ML-estimated compression modulus of KFeMn2BH10 is 25 GPa at RT.